Approximate values: calculated results with some random noise added.

The approximate HSE06 + spin-orbit coupling number for the shift of the electron barrier of a-Ti0.50Si0.50/Si interface model 3 with P_Si in plane 5 (site 1, 4 Si in the first shell) is -0.58 eV.
Approximate r²SCAN+rVV10 with HSE06 band edges | Ama2 Sr2SnS4(010) on Pnma Sb2Se3(100) | conduction offset (film less substrate) | about 2.42 eV
For V_Sn-mediated Mg_Sn diffusion in tin dioxide (P42/mnm, rutile, q = -6) (remark: r2SCAN's barrier changed by -0.51 eV from the smaller supercell to the larger, so it may not be converged in the cell's size; The guest and the vacancy have formal charges of one sign, so they may repel, and be kept together only by the definition; In r2SCAN a form with the empty site further from the guest, or the host further rearranged, lies up to 1.0 eV below the lowest compact form; In r2SCAN, at the lowest form, a mostly filled level lies 0.35 eV above the host's conduction edge, so with that method's gap the defect may not hold this charge there), the top of the highest hop in which the guest moves at the approximate HSE06 level of theory is about 1.5 eV.
Modelling a NiMnSb(111) (F-43m) contact on ZrO2(101) (P42/nmc) (remark: this method failed a lab check: a barrier's change between two metals on one substrate) with approximate r²SCAN+rVV10 with HSE06 band edges, one finds that the hole barrier is 3.6 eV.
As for P42/mmc PtS(100) on I4/mcm TlInTe2(110), the conduction offset (film less substrate) with approximate r²SCAN+rVV10 with HSE06 band edges comes out at 0.88 eV.
For reference, the approximate HSE06 binding energy (positive if they attract) (between neutral defects) for a F_O-Ge_In pair in c-indium oxide is -0.3 eV.
When Se substituting for Si on the film side of the a-Ti0.50(Si,Ge)0.50/Si0.5Ge0.5 contact (site 2, coordinated to 5 Ti, 2 Ge and 1 Si, sample 22) is treated with approximate r²SCAN (VASP, relaxed), the segregation energy from the bulk is -2.54 eV.
The metastable transition level below conduction band (+5/+4) that approximate HSE06 assigns to a N_O-H_i pair in polar orthorhombic hafnium oxide (Pca21) is about 5.1 eV.
For the second form of the Σ = 27 (115) CSL boundary in copper with sulfur inserted in cavity no. 3, approximate r²SCAN gives the segregation energy per defect as about -1.05 eV.
In the approximate r²SCAN+rVV10 with HSE06 band edges description of R-3m RbSmS2(0001) on R-3m Bi2GeTe4(0001) (remark: 4f levels left out), the valence offset (film less substrate) is 0.5 eV.
